Crystal & Symmetry & Case & Functional & Remark & Result \\
\hline
elemental antimony & R-3m & platinum dissolved at low concentration & ML-r2SCAN+rVV10 & - & solution energy E$_{sol}$ (elemental solute reference) 0.11 eV \\
Sb (0001)–Ca-terminated orthorhombic perovskite-type CaZrO$_3$ (010) interface & - & - & ML-r2SCAN+rVV10 & this method failed a lab check & interface separation energy 0.37 J/m^2 \\
LiC$_9$ & P6/mmm & neutral lithium vacancy (VLi), Li-rich & ML-r2SCAN meta-GGA & - & formation enthalpy 1.16 eV \\
argentic oxide & C2/m & - & ML-rev-vdW-DF2 & - & formation energy -0.14 eV atom⁻¹ \\